The following values are all machine-learning estimates of the named functional's results, rather than calculations or measurements. Some random noise has been added.

At the surrogate r2SCAN level, the work of separation (relaxed, with the impurity staying on whichever surface gives the lower energy) for wurtzite-type BeO(11-20) coated with Ga(010), with N at 13.8 atoms per nm² at the boundary (remark: not checked against measurements) is 0.1 J/m2.
The table lists the surrogate r2SCAN+rVV10 interfacial work of separation (both surfaces relaxed, impurity retained by the one that binds it more strongly) for the W(110)-on-YAlO3(010) (orthorhombic perovskite structure) interface carrying F at a coverage of 0.94 ML (remark: this method failed a lab check: a work of adhesion's change between two substrates) as about 1.9 J/m².
The surrogate r2SCAN result for the relaxed work of separation (cost per unit area of detaching the film, with the impurity on the more favourable face) of the Pt3Sn(111)/O-ended delafossite-type PdCoO2(0001) boundary decorated with a sheet density of 1.1e15 S atoms per cm² (remark: not checked against measurements) is 0.1 J/m².
Property: relaxed film-substrate work of separation; system: BaO-ended BaTiO3(001) (cubic perovskite structure) coated with Nb(110), with an amount of Cr equivalent to 1/4 ML at the boundary (remark: not checked against measurements); surrogate r2SCAN value: 1.14 J/m2.
Q: What is the surrogate r2SCAN+rVV10 film-substrate work of separation (including relaxation, with the impurity remaining on the surface where it is more stable) for the Sb(0001)/C40-type TaSi2(10-11) stack with an amount of O equivalent to 0.50 ML between the layers (remark: this method has passed no lab check, and failed one on pairs that react)? A: about 0.86 J/m².
The table lists the surrogate r2SCAN+rVV10 work of adhesion (energy per area to part the interface into relaxed surfaces, leaving the impurity where the energy is lower) for Cu(001) on C-ended WC(0001) (tungsten carbide structure) with F at an areal density of 6.8 nm^-2 trapped beneath the film (remark: this method has passed no lab check, and failed one on pairs that react) as about 1.7 J/m².
The short answer is that the surrogate r2SCAN+rVV10 work of adhesion (energy per area to part the interface into relaxed surfaces, leaving the impurity where the energy is lower) for Cu(111) in contact with zircon-type HfSiO4(101) across an interface containing 4.6 atoms of S per square nanometre (remark: this method failed a lab check: a work of adhesion's change between two substrates) is 0.5 J/m².
When Rh(111) in contact with monoclinic tungsten trioxide-type WO3(010) across an interface containing a sheet density of 1.8e14 H atoms per cm² (remark: not checked against measurements) is treated with surrogate r2SCAN, the relaxed film-substrate work of separation is 0.3 J/m².
With the surrogate r2SCAN functional, the relaxed work of adhesion for Pb(111)/Ti-ended Mn5Si3-type Ti5Si3(10-11) with F at 3/4 monolayer coverage between film and substrate (remark: not checked against measurements) works out to about 0.1 J/m2.
For Ag(001) on Al-ended 211 MAX-type Ti2AlC(0001) with P at 0.64 monolayer coverage trapped beneath the film (remark: this method has passed no lab check, and failed one on pairs that react), the surrogate r2SCAN+rVV10 relaxed work of adhesion is 1.3 J/m².
Within surrogate r2SCAN+rVV10, the interfacial work of separation (both surfaces relaxed, impurity retained by the one that binds it more strongly) for W(110) on B-ended Mo2B(001) (CuAl2 structure) with S at 3.3 atoms per nm² between them (remark: this method has passed no lab check, and failed one on pairs that react) comes to about 2.2 J/m2.
Within the surrogate r2SCAN+rVV10 approximation, the work of separation for B-ended aluminium diboride-type ZrB2(0001) coated with Al(111), with Al at a dose of 6.6e14 cm^-2 at the boundary (remark: this method has passed no lab check, and failed one on pairs that react) takes the value 2.22 J/m2.
